Surrogate-model predictions

film of I-4 Ni₃P(110) on Pm-3m TmIn₃(100); surrogate r²SCAN+rVV10; separation work 2.5 J m-2
film of P6/mmm SrAg₅(0001) on R-3m Al₄C₃(0001); surrogate r²SCAN+rVV10 (remark: this method failed a lab check: work of separation); separation work 1.4 J m-2
Cmcm HfSi2(001) on R-3m GaGeTe(0001); surrogate r²SCAN+rVV10 (remark: this method failed a lab check: work of separation); separation work 0.4 J m-2
film of Pnma YCuS₂(100) on I4/mmm Cs₂HgO₂(101); surrogate r²SCAN+rVV10; separation work 0.3 J m-2
film of Fm-3m MgSe(100) on F-43m ZnS(110); surrogate r²SCAN+rVV10; separation work 0.3 J m-2
P-3m1 Sb2Te(0001) on P6/mmm SrAg5(0001); surrogate r²SCAN+rVV10; separation work 1 J m-2
film of Cmcm TiSi₂(010) on P-3m1 ZrTe₂(0001); surrogate r²SCAN+rVV10; separation work 1.3 J m-2
film of R-3m LiPb(01-12) on Fm-3m TiN(100); surrogate r²SCAN+rVV10; separation work 0.9 J m-2